Machine-learning estimates, not calculations

| crystal | space group | system | method | remark | result |
|---|---|---|---|---|---|
| m-HfO2 | - | O on Hf's site next to interstitial O | ML-HSE06 | shallow levels aren't counted | charge transition level (+1/0) below the conduction band minimum 4.4 eV |
| wurtzite AlN | P63mc | Hf replacing an Al atom paired with Te replacing a N atom | surrogate HSE06 | shallow levels aren't counted | charge transition level (0/-1) below the conduction band minimum 0.22 eV |
| alpha-GaN | - | La on Ga's site next to Li on Ga's site | ML-estimated HSE06 | shallow levels aren't counted | 0/-1 level below the conduction band minimum 2.3 eV |
| α-Al2O3 | R-3c | Cu_i-H_i pair | estimated HSE06 | shallow levels aren't counted | depth of the +4/+3 level below the CBM 7.73 eV |